Machine-learning estimates, not calculations

Q: What does surrogate r²SCAN+rVV10 give for TiAl(101) on Ta2O5(111) (B-type pentoxide structure) (remark: this method failed a lab check: a work of adhesion's change between two substrates)?
A: The work of separation is 1.82 J/m2.

Q: What does surrogate r²SCAN+rVV10 give for orthorhombic Ru5Si3 (110) on AuCu3-type TmIn3 (110)?
A: The work of separation is 3.13 J/m2.

Task: estimate the surrogate r²SCAN+rVV10 result for orthorhombic ZrPtGe (100) on fcc Co (100).
Answer: work of separation 3.73 J/m2

Task: estimate the surrogate r²SCAN+rVV10 result for orthorhombic Ni3B (010) on hexagonal WN (0001).
Answer: work of separation 6.26 J/m2

Task: estimate the surrogate r²SCAN+rVV10 result for Im-3m W(110) on Fm-3m Rb2Se(110) (remark: this method failed a lab check: work of separation).
Answer: work of separation 1.06 J/m2

Task: estimate the surrogate r²SCAN+rVV10 result for tetragonal BaO2 (110) on orthorhombic Ca2Ge (100).
Answer: work of separation 0.98 J/m2

Q: What does surrogate r²SCAN+rVV10 give for tetragonal CoSn2 (101) on bcc Cr (100)?
A: The work of separation is 2.5 J/m2.

Q: What does surrogate r²SCAN+rVV10 give for cubic K2O (111) on orthorhombic MoO3 (100)?
A: The work of separation is 0.83 J/m2.

Q: What does surrogate r²SCAN+rVV10 give for Pm-3m NdCd(110) on C2/m CuAl(10-1)?
A: The work of separation is 2.3 J/m2.

Task: estimate the surrogate r²SCAN+rVV10 result for Fd-3m LaRu2(100) on I-42m NiSi3P4(100) (remark: this method failed a lab check: work of separation).
Answer: work of separation 3.44 J/m2

Q: What does surrogate r²SCAN+rVV10 give for rhombohedral Sb (0001) on cubic ZrIr3 (111)?
A: The work of separation is 2.06 J/m2.

Task: estimate the surrogate r²SCAN+rVV10 result for hexagonal LiPd (10-11) on monoclinic CuAl (10-1).
Answer: work of separation 2.69 J/m2

Q: What does surrogate r²SCAN+rVV10 give for Fd-3m LaMg2(100) on Fm-3m Ac(100)?
A: The work of separation is 1.49 J/m2.

Q: What does surrogate r²SCAN+rVV10 give for orthorhombic PtSi (100) on fcc Th (111)?
A: The work of separation is 3.59 J/m2.

Task: estimate the surrogate r²SCAN+rVV10 result for hexagonal Na3P (0001) on orthorhombic CsO (010).
Answer: work of separation 0.48 J/m2

Q: What does surrogate r²SCAN+rVV10 give for orthorhombic Co2Si (100) on tetragonal TaO2 (110)?
A: The work of separation is 2.41 J/m2.

Task: estimate the surrogate r²SCAN+rVV10 result for Pt3Sn(111) on TiAl-ended Ti3AlN(001) (antiperovskite structure) (remark: this method has passed no lab check, and failed one on pairs that react).
Answer: work of separation 3.73 J/m2

Task: estimate the surrogate r²SCAN+rVV10 result for I4/mmm In(101) on P6/mmm LaZn5(11-21).
Answer: work of separation 1.68 J/m2

Q: What does surrogate r²SCAN+rVV10 give for hexagonal Re (10-11) on TiO2 (101) (I41/amd) (remark: this method failed a lab check: work of separation)?
A: The work of separation is 2.09 J/m2.

Task: estimate the surrogate r²SCAN+rVV10 result for orthorhombic SrRuO3 (010) on orthorhombic SrNbO3 (101).
Answer: work of separation 4.11 J/m2

Q: What does surrogate r²SCAN+rVV10 give for orthorhombic Zr3AlN (021) on monoclinic BiO2 (111) (remark: this method failed a lab check: work of separation)?
A: The work of separation is 7.86 J/m2.

Task: estimate the surrogate r²SCAN+rVV10 result for cubic LaMg2 (111) on tetragonal Hf2Ge (211).
Answer: work of separation 2.32 J/m2

Task: estimate the surrogate r²SCAN+rVV10 result for Pm-3n Mo3Ge(100) on P63/mmc ZrNi3(10-11).
Answer: work of separation 4.93 J/m2

Q: What does surrogate r²SCAN+rVV10 give for orthorhombic BaSiN2 (010) on rhombohedral LaAlO3 (11-20)?
A: The work of separation is 0.71 J/m2.

Task: estimate the surrogate r²SCAN+rVV10 result for tetragonal SnO (001) on rhombohedral KLaO2 (10-14).
Answer: work of separation 0.41 J/m2

Task: estimate the surrogate r²SCAN+rVV10 result for orthorhombic Rb2P3 (001) on rhombohedral KNdTe2 (10-14).
Answer: work of separation 0.28 J/m2

Task: estimate the surrogate r²SCAN+rVV10 result for Rh(001) on Si-ended V3Si(111) (A15 structure) (remark: this method has passed no lab check, and failed one on pairs that react).
Answer: work of separation 5.69 J/m2

Task: estimate the surrogate r²SCAN+rVV10 result for cubic NaCl (110) on cubic Si (110).
Answer: work of separation 0.63 J/m2

Q: What does surrogate r²SCAN+rVV10 give for orthorhombic SrSn (111) on tetragonal Hf3Ge2 (111)?
A: The work of separation is 1.71 J/m2.

Task: estimate the surrogate r²SCAN+rVV10 result for tetragonal Ta2B (001) on tetragonal Hf3Ge2 (100).
Answer: work of separation 3.83 J/m2

Task: estimate the surrogate r²SCAN+rVV10 result for antifluorite Rh2P (110) on orthorhombic LaGaO3 (100) (remark: this method failed a lab check: work of separation).
Answer: work of separation 1.36 J/m2

Task: estimate the surrogate r²SCAN+rVV10 result for orthorhombic BaAg2 (011) on cubic TaN (100).
Answer: work of separation 1.01 J/m2